Surrogate-model predictions

## polar orthorhombic HfO2, C_Hf substitution next to substitutional tungsten on the hafnium sublattice
ML-HSE06 results
binding energy of the +3 complex: 0.66 eV